Source of all values: a machine-learned model estimating the named method's output, not calculations or measurements. Some random noise has been added.

The value we adopt for the estimated r2SCAN interfacial segregation energy (energy at the preferred interface site, taking the semiconductor interior as zero) of an interface between Mo3Si and SiGe(110) containing the W interstitial (remark: an idealized interface) is -2.4 eV.
The estimated r2SCAN result for the work of separation (relaxed separated slabs minus the joined interface, per unit area, with the impurity on its preferred side) of the interface between Cu(001) and aluminium diboride-structured MgB2(10-11) containing P impurities at 6.2e14 cm⁻² (remark: not checked against measurements) is 1.96 J/m^2.
With the estimated r2SCAN functional, the segregation energy (minimum dopant energy over interface sites minus its energy within the semiconductor) for one Cu atom in an interstitial position at the interface that Ge(110) forms with V3Pd (remark: an idealized interface) works out to about -1.4 eV.
Modelling substitutional F on the Se site and the Li adatom side by side in ML MoSe2 with estimated HSE06, one finds that the complex binding energy (sum of the two neutral formation energies minus that of the neutral pair) is about 1.3 eV.
The estimated r2SCAN value of the segregation energy (final minus initial energy as the dopant leaves the semiconductor interior for the best interface site) for the Co interstitial at the CoSi2/Si(110) interface (remark: an idealized interface) is -1.9 eV.
In the estimated HSE06 description of the Mn(i)-Zn(Ge) complex in α-quartz germanium dioxide, the pairing energy for neutral defects (energy released on pairing) is 6.8 eV.
